This document contains no calculations or measurements, only machine-learned estimates of what each named method would give. Some random noise has been added.

In the case of a substitutional Te atom at an interface site in the CaPb3/Si(001) stack (remark: an idealized interface), the best-site segregation energy from ML-estimated r2SCAN is -2.1 eV.
For reference, the ML-estimated r2SCAN relaxed work of separation (impurity left on the energetically preferred surface) for the Pd(111)/ZrO2(001) (tetragonal zirconia structure) boundary decorated with 3.9 atoms of Cr per square nanometre (remark: not checked against measurements) is 1.0 J/m2.
We report the ML-estimated HSE06 neutral complex binding energy for a defect pair in SiGe with the Ge monovacancy next to interstitial Au as 3.54 eV.
Result for a defect pair in zinc-blende CdTe with the Pt interstitial next to an extra Sc atom between lattice sites (remark: all defects neutral), ML-estimated HSE06 level, defect-defect binding energy: 1.5 eV.
Density functional theory with ML-estimated r2SCAN puts the dopant segregation energy (positive if the dopant prefers the semiconductor interior to every interface site) for C occupying one Si site placed at the Pd-on-Si(110) interface (remark: an idealized interface) at about -1.2 eV.
System: an interface between TiNi3 and Si(111) containing an interstitial Mo atom (remark: an idealized interface); functional: ML-estimated r2SCAN; interface segregation energy: -3.26 eV.
The ML-estimated HSE06 number for the binding energy (energy released when two neutral defects form a neutral pair) of substitutional Fe on the Ge site immediately neighbouring one Mn atom in place of a host Ge atom in Ge (Fd-3m) is 1.7 eV.
Property: binding energy (separated minus paired, all defects neutral); system: a defect pair in ZnS (F-43m) with Be substituting for Zn next to an interstitial Ag atom; ML-estimated HSE06 value: 0.7 eV.
Entry for Al(111) on Zr-ended ZrB2(0001) (aluminium diboride structure) with a sheet density of 6.6e14 Mg atoms per cm² between them (remark: this method has passed no lab check, and failed one on pairs that react): ML-estimated r2SCAN+rVV10 work of adhesion (energy per area to part the interface into relaxed surfaces, leaving the impurity where the energy is lower) = 2.6 J/m².
For the 1NN complex of a vacancy left by a missing O atom with a single Mg atom replacing Sc in Sc2O3, the pair binding energy (energy of the isolated neutral defects minus that of the neutral pair) expected from ML-estimated HSE06 is 4.14 eV.
